Approximate values: calculated results with some random noise added.

Based on approximate HSE06, the (0/-) defect level above the top of the valence band for a Ti–Zn defect pair (Ti<sub>Al</sub>–Zn<sub>Al</sub>) in corundum (Al<sub>2</sub>O<sub>3</sub>) is estimated at about 4.37 eV.
Checked the approximate HSE06 E<sub>b</sub> for E<sub>F</sub> at midgap (energy released on pairing) for a Ca–Ca defect pair (Ca<sub>Hf</sub>–Ca<sub>Hf</sub>) in baddeleyite-type HfO<sub>2</sub> and got -0.87 eV.
The short answer is that the approximate HSE06 with spin–orbit coupling electron Schottky barrier shift Δφ<sub>Bn</sub> for the Sn impurity occupying Si site 1 in atomic plane 1 of an amorphous Ti<sub>0.62</sub>(Si,Ge)0.38 contact to Si<sub>0.5</sub>Ge<sub>0.5</sub> (sample 3, neighbouring atoms: 3 Ti, 2 Ge and 1 Si) is 0.02 eV.
System: a Zn–Zn defect pair (Zn<sub>In</sub>–Zn<sub>In</sub>) in cubic InP (F-43m) (remark: the host may rearrange around Zn_In–Zn_In(0)); functional: approximate HSE06; E<sub>b</sub> for neutral pair from neutral constituents (energy released on pairing): 0.30 eV.
When vacancy-assisted diffusion of substitutional Mo on Ir sites in fcc Ir is treated with approximate r2SCAN, the solute–vacancy binding energy E<sub>b</sub> (E<sub>b</sub> > 0 for attraction) is about -0.1 eV.
For a C–H defect pair (C<sub>O</sub>–H<sub>i</sub>) in baddeleyite-type HfO<sub>2</sub> (remark: C_O–H_i(+7) may not be converged; C_O–H_i(+5) may not be converged), approximate HSE06 gives the (7+/5+) defect level below the bottom of the conduction band as about 4.51 eV.
Next is the C-doped Ir Σ3(111) GB (substitution at the open site), where approximate r²SCAN (VASP, on a learned potential's structure, coarse mesh) puts the segregation energy per defect at about -0.29 eV.
Our approximate r²SCAN+rVV10 with HSE06 band edges estimate of the CBM of HfS<sub>2</sub> relative to SiH for monolayer HfS<sub>2</sub> stacked on monolayer SiH is about -1.81 eV.
The shift in band alignment of InAs with respect to GaSb for Sc incorporated on the Ga sublattice at the InAs-on-GaSb(001) interface (sheet concentration of 1.33×10¹⁴ atoms/cm²), according to approximate r2SCAN, is -0.04 eV.
The E<sub>b</sub> for neutral pair from neutral constituents (energy released on pairing) that approximate HSE06 assigns to an Al–H defect pair (Al<sub>Ti</sub>–H<sub>i</sub>) in anatase TiO<sub>2</sub> is 3.4 eV.
Note on Si replacing La in A-La<sub>2</sub>O<sub>3</sub>: metastable (0/-) defect level above the top of the valence band with approximate PBE0 is about 4.9 eV.
The entry for β-Al0.75In0.5Ga0.75O3/β-AlGaO3 on β-Ga2O3(001) (remark: this method failed a lab check: barrier for holes) records the approximate dielectric-dependent hybrid with spin–orbit coupling VBM of β-Al<sub>0.75</sub>In<sub>0.5</sub>Ga<sub>0.75</sub>O<sub>3</sub> relative to β-AlGaO<sub>3</sub> as about 0.4 eV.
The E<sub>b</sub> for Hf<sub>Al</sub><sup>•</sup> + V<sub>O</sub><sup>•</sup> ⇌ (Hf<sub>Al</sub>-V<sub>O</sub>)<sup>••</sup> (energy released on pairing) obtained with approximate r2SCAN for a Hf–vacancy defect pair (Hf<sub>Al</sub>–V<sub>O</sub>) in α-Al<sub>2</sub>O<sub>3</sub> (R-3c) is 0.47 eV.
Density functional theory with approximate r2SCAN puts the E<sub>mig</sub> along [1 -1 -1] for vacancy-assisted diffusion of substitutional S on O sites in garnet Y<sub>3</sub>Al<sub>5</sub>O<sub>12</sub> (q = 0) (remark: At the highest saddle the closed shell isn't the lowest electronic state) at 4.02 eV.
